Estimated by a model fitted to DFT

ML-r²SCAN+rVV10 predicts that Pm$\bar{3}$n V$_{3}$Si(100) covered by P6$_{3}$/mmc NiAs(10$\bar{1}$0) has a work per unit area to separate the interface into two free surfaces of 3.3 J m⁻².
ML-r²SCAN+rVV10 gives R$\bar{3}$m SrCN$_{2}$(01$\bar{1}$2) covered by C2/m Ti$_{8}$Se$_{3}$(001) (remark: this method failed a lab check: work of separation) a work per unit area to separate the interface into two free surfaces of 1.08 J m⁻².